| Crystal | Space group | System | Theory | Remark | Result |
|---|---|---|---|---|---|
| yttrium | No. 166 | Ag at infinite dilution | ML-r2SCAN+rVV10 | - | solution energy relative to the elemental solute 0.04 eV |
| MgGe2Se5 | C2221 | temperature: 300 | ML-r2SCAN+rVV10 | - | lattice contribution to the thermal conductivity at 300 K (directional average, single isotope per element, r2SCAN + BTE) 2.22 W/mK |
| HfScTiGa2FeO10 | P-1 | F on O's site | ML-HSE06 hybrid DFT | further charges may be stable | (+/0) donor level above the valence band 3.34 eV |
| LiLa4BiO8 | Cmmm | (010) surface, from the bulk band edges | ML-HSE06 hybrid DFT | - | ionization potential (IP) 4.64 eV |
| RhRu2Sr | I-4m2 | - | ML-r2SCAN meta-GGA | - | incompressibility 118 GPa |
| a-Si$_{0.4}$Ba$_{0.27}$B$_{0.19}$Al$_{0.14}$O$_{0.77}$N$_{0.53}$ | - | - | ML-r2SCAN meta-GGA | a learned potential made the glass | static relative permittivity ε$_{r}$ 9.5 |
| LaCeO$_{2}$Cl$_{2}$ | No. 99 | - | ML-r2SCAN+U | - | G 37.3 GPa |
| AgV$_{2}$PF$_{8}$ | No. 10 | - | ML-r2SCAN+U | - | m$_{h}$ 12.8 m0 |
| NiSb$_{2}$O$_{4}$ | No. 135 | - | ML-r2SCAN meta-GGA | - | m$_{h}$ 3.3 m0 |
| amorphous Si79Ba12B9 oxynitride with 76% N | - | - | ML-r2SCAN+rVV10 | a learned potential made the glass | Young modulus 147 GPa |
| a-(TiO$_{2}$)$_{0.878}$(Nb$_{2}$O$_{5}$)$_{0.058}$(PbO)$_{0.063}$ | - | - | ML-r2SCAN+rVV10 | a learned potential made the glass | Young modulus 109 GPa |
| BeSnSb2 | I-42d | interstitial Sb | ML-HSE06 hybrid DFT | further charges may be stable | (+/0) donor level above the valence band 0.16 eV |
| BaCaZrSnO6 | F-43m | - | ML-r2SCAN meta-GGA | - | ε$_{∞}$ (r2SCAN) 4.10 |
| gallium nitride (0001) contacted by ScNi$_{5}$ | - | - | ML-r2SCAN meta-GGA | - | areal energy density of the interface 1.08 J/m2 |
| FrBiMgTe$_{3}$ | No. 11 | - | ML-r2SCAN+rVV10 | - | lattice contribution to the thermal conductivity at 300 K (directional average, single isotope per element, r2SCAN + BTE) 0.62 W/mK |
| CuZn$_{2}$AlSe$_{4}$ | No. 121 | copper on the zinc site | ML-HSE06 hybrid DFT | further charges may be stable | acceptor ionization energy (0/-) 0.56 eV |
| amorphous Sb66Mg34 oxide | - | - | ML-r2SCAN meta-GGA | a learned potential made the glass | E$_{form}$ -2.16 eV/atom |
| (130) BaLaSiN$_{3}$ surface | No. 64 | - | ML-r2SCAN meta-GGA | - | surface formation energy 0.82 J/m2 |
| GeTa2O7 | Ibam | - | ML-r2SCAN+rVV10 | - | formation energy -2.69 eV/atom |
| Sr$_{3}$Ca$_{4}$Cu$_{4}$ | No. 71 | - | ML-r2SCAN meta-GGA | - | formation energy 0.01 eV/atom |
| I-42d ZnSiAs2(101) on F-43m BeSe(110) | - | - | ML-r2SCAN+rVV10 | this method failed a lab check | interfacial work of separation 0.33 J/m2 |
| BaLi$_{6}$Ge$_{2}$S$_{8}$ | No. 57 | substitutional nitrogen impurity at the sulfur site | ML-DD-RSH-CAM | further charges may be stable | acceptor ionization energy (0/-) 1.77 eV |
| potassium tantalate/strontium stannate heterojunction, (001) orientation, at the in-plane lattice constant of SrZrO$_{3}$ | - | - | an ML model of a dielectric-dependent hybrid+SOC | this method failed a lab check | conduction band offset E$_{c}$(SrSnO$_{3}$) − E$_{c}$(KTaO$_{3}$) -0.06 eV |
| In$_{0.3125}$Ga$_{0.6875}$As$_{0.75}$Sb$_{0.25}$/AlInAs (56.25% Al) heterojunction, (001) orientation, at the in-plane lattice constant of InP$_{0.5625}$Sb$_{0.4375}$ | - | - | ML-HSE06+SOC | this method failed a lab check | conduction band offset E$_{c}$(Al$_{0.5625}$In$_{0.4375}$As) − E$_{c}$(In$_{0.3125}$Ga$_{0.6875}$As$_{0.75}$Sb$_{0.25}$) 0.53 eV |
| (001) Y$_{7}$Ta$_{3}$W$_{4}$O$_{30}$ surface | No. 2 | - | ML-r2SCAN meta-GGA | - | surface formation energy 0.85 J/m2 |
| (001) Mg$_{5}$Ag$_{10}$TePd surface | No. 111 | - | ML-r2SCAN meta-GGA | - | surface formation energy 0.64 J/m2 |
| amorphous Si96Sr4 oxide | - | - | ML-r2SCAN meta-GGA | a learned potential made the glass | estimated gap with tail states 4.79 eV |
| SrRh$_{2}$Al$_{3}$ | No. 63 | - | ML-r2SCAN meta-GGA | - | plasma frequency ω$_{p}$ 3.52 eV |
| TaFe$_{8}$CoPt$_{10}$ | No. 139 | - | ML-r2SCAN meta-GGA | - | plasma frequency ω$_{p}$ 4.68 eV |
| monolayer ZrSe3 on NbSe2 | - | - | ML-r2SCAN+rVV10 with HSE06 band edges | this method failed a lab check | Schottky barrier Φ$_{n}$ 0.98 eV |
| Ni$_{3}$Ge | No. 221 | - | ML-r2SCAN meta-GGA | - | G 100 GPa |
| (010) Y$_{3}$Sc$_{2}$Te surface | No. 71 | - | ML-r2SCAN+rVV10 | - | surface formation energy 0.98 J/m2 |